Estimates, from a fitted model

For each compound: ML-estimated hardness [GPa]; ML-estimated bulk modulus [GPa]; ML-estimated linear thermal expansion coefficient [ppm/°C]; ML-estimated Debye characteristic temperature [K]
YDyYbTmGdNi5: 3.00, 74, 13, 216
Mn3Cr2Si3: 11.6, 170, 12, 623
Li2Al2CdTe5: 1.61, 34, 9, 191
Pr2ErAg3Ge3: 3.54, 90, 14, 291
TaSi3: 12.2, 170, 8, 555
Pd3C: 4.50, 180, 11, 267
Mo0.61Zr0.39B2 (P6/mmm): 21.8, 260, 6.6, 821
Bi2PbSe2O2: 1.11, 65, 17, 188
TiPt4: 3.51, 250, 9, 294
S8SiV4: 5.6, 90, 12, 399
MoCoC2 (P-6m2): 16.3, 290, 6.6, 628
Zr0.82Y0.18O1.926: 14.7, 170, 9, 550
AgEuGdS3: 1.83, 57, 13, 241
LaAgHgS3: 1.53, 53, 14, 210
Na2Cu (I4/mcm): 0.469, 16, 45, 194
Au0.84Ru0.16: 1.69, 170, 14, 167
Sr3MgV2O9: 8.3, 110, 11, 490
CeP6: 5.3, 48, 10, 344
NiFeCoGe: 3.29, 180, 13, 348
B4HoIr: 18.9, 240, 7.3, 535
AsSIr: 15.0, 180, 6.4, 391
RuSe0.08S1.92: 17.7, 190, 7.4, 534
Rh5Ge3: 6.3, 200, 12, 324
PrVWC3: 16.6, 200, 7.0, 474